# Predictions of a model fitted to DFT for materials that may not exist (not simulated directly)

crystal	symmetry	method	result
CeRb₂As₂	P-3m1, #164	ML-r2SCAN shifted to the HSE06 gap	refractive index at 589 nm (along c) 3.25
ZnAg₃Ca₂	Cm, #8	ML-r²SCAN	states at the Fermi level 0.453 per eV per atom
Tl₁₈Hf₂Te₆F₅	Ima2, #46	ML-r²SCAN	interband ε2 (0.75 eV) 4.84
LiV2S4	I41/amd	ML-r2SCAN+rVV10	magnetisation 0.299 T